Compound; Symmetry; System; Functional; Remark; Result
TlPb2O2I; P21/m; interstitial Li atom; an ML model of the study of a defect (r²SCAN, against HSE06's band edges); further charges may be stable; defect's formation energy in mid-gap, under the growth that favours it 0.7 eV
KGaTe2; I-42d; Te antisite on the K site, under the most favorable growth conditions for the defect; ML-r²SCAN+rVV10 with HSE06 band edges; further charges may be stable; formation energy with Fermi level in mid gap 0.9 eV
Li2MgF4; Cmmm; Ca on the Li site, under the most favorable growth conditions for the defect; ML-r²SCAN with HSE06 band edges; further charges may be stable; formation energy with Fermi level in mid gap -1.2 eV
Mg5SeO4; I4/mmm; Mg self-interstitial, under the most favorable growth conditions for the defect; ML-r²SCAN with HSE06 band edges; further charges may be stable; formation energy with Fermi level in mid gap 4.7 eV
PbTiO3; R-3; Ti on Pb's site, in the growth that favours it most; ML-r²SCAN with HSE06 band edges; further charges may be stable; formation energy with Fermi level in mid gap 1.6 eV
BaO; P63/mmc; interstitial Li; an ML model of the study of a defect (r²SCAN, against HSE06's band edges); further charges may be stable; defect's formation energy in mid-gap, under the growth that favours it 0.4 eV
CaMg2Bi2; P-3m1; Li on Ca's site, in the growth that favours it most; ML-r²SCAN+rVV10 with HSE06 band edges; further charges may be stable; formation energy with Fermi level in mid gap -0.1 eV
barium hexafluoroantimonate; P-1; Te on the Sb site, under the most favorable growth conditions for the defect; ML-r²SCAN+rVV10 with HSE06 band edges; further charges may be stable; formation energy with Fermi level in mid gap 0.1 eV
C7H11LaN10O6; I212121; F on the O site, under the most favorable growth conditions for the defect; ML-r²SCAN with HSE06 band edges; further charges may be stable; formation energy with Fermi level in mid gap 2.0 eV
NaYTe2; R-3m; Nd on the Na site, under the most favorable growth conditions for the defect; ML-r²SCAN+rVV10 with HSE06 band edges; further charges may be stable; formation energy with Fermi level in mid gap -1.0 eV
Sn4OSe3; I-4; missing O atom, under the most favorable growth conditions for the defect; ML-r²SCAN with HSE06 band edges; further charges may be stable; formation energy with Fermi level in mid gap 0.8 eV
Ag6As4Se9; P1; As antisite on the Se site, under the most favorable growth conditions for the defect; ML-r²SCAN with HSE06 band edges; further charges may be stable; formation energy with Fermi level in mid gap 0.5 eV